Formula; Symmetry; Functional; m*_DOS,h [m_0]
ZrC2S3O3; P-42m; ML-r2SCAN+rVV10; 4.0
Si13H8ClIO3; P-1; ML-r2SCAN+rVV10; 3.19
Ag2HfTe3; P21/m, no. 11; ML-r2SCAN+rVV10; 0.84
As4NiO12; Pnnm, no. 58; ML-r2SCAN+U; 6.8